Estimates, from a fitted model

# ML-estimated enthalpy of formation from the elements [eV per atom]; ML-estimated bulk modulus [GPa]
Nb0.05Ta0.95N1.02 (Fm-3m): -1.10 330
CeGeO4 (I41/amd): -2.83 170
Cr15O19: -2.26 180
Li3WNO3: -1.96 50
Al3Ir: -0.70 150
SmBi2: -0.76 57
P3Pd (P63/mmc): -0.33 110
W5Sn3: 0.17 190
SrCu: -0.06 24
Y0.42Zr0.58O1.91: -3.83 170
Pr2.85Ta0.15Ni1.56Sn7: -0.67 74
Bi5I9O21: -0.72 51
AsNO: -0.47 39
K2ZnH4: -0.31 16
TbBrO: -3.27 48
LuSn: -0.73 71